Estimates, from a fitted model

Columns: ML-estimated lattice constant a [Angstrom]; ML-estimated formation enthalpy [eV/atom]
Yb3Li3C5 (space group P63/mmc) | 4.42 -0.32
Cu₂Ti₂Cl₂O₅ (space group #81) | 7.4 -2.10
KO₆W₂ (space group #227) | 9.6 -2.24
Li3In2Rh (space group Fd-3m) | 7.8 -0.43
SrSi2Fe2 (space group I4/mmm) | 4.01 -0.37
Rh0.9Cu0.1 (space group Fm-3m) | 6.9 0.00
RbGe₃ (rubidium germanide) (space group #119) | 8.7 -0.15
Fe₂MnSi₀.₂Ga₀.₈ (space group #225) | 6.3 -0.17
Nd6Mn23O (space group Fm-3m) | 7.6 -0.23
EuGe₃Se (space group #107) | 5.00 -0.74
Sr-Ru-Pb compound Sr₁.₂Ru₂Pb₀.₈ (space group #225) | 7.5 -0.07
Na6CdS4 (space group P63mc) | 8.7 -1.20
AgNb₃O₆ (silver niobium oxide) (space group #182) | 6.13 -2.39
Mg-Pb compound Mg₀.₉₅Pb₀.₀₅ (space group #194) | 6.8 -0.03
YbMn4Si8 (space group I4/mmm) | 6.30 -0.37
Ca₃InAg₃P₄ (calcium indium silver phosphide) (space group #186) | 7.2 -0.72
Cs₂TlScCl₆ (cesium thallium scandium chloride) (space group #225) | 10.7 -2.15
Al₂Cu₀.₁₆Zn₀.₈₄O₄ (aluminum copper zinc oxide) (space group #227) | 8.8 -3.00
Dy2AlW (space group Fm-3m) | 8.0 -0.17
NbSbMnRh (space group F-43m) | 6.4 -0.41
ScV₆Sn₅.₁Ge₀.₉ (scandium vanadium tin germanide) (space group #191) | 5.48 -0.30
K0.75Li0.25O1.87 (space group I4/mmm) | 4.93 -1.00
Li₂MoCl₆ (lithium molybdenum chloride) (space group #225) | 7.6 -1.53
ScMnSi (scandium manganese silicide) (space group #189) | 6.01 -0.67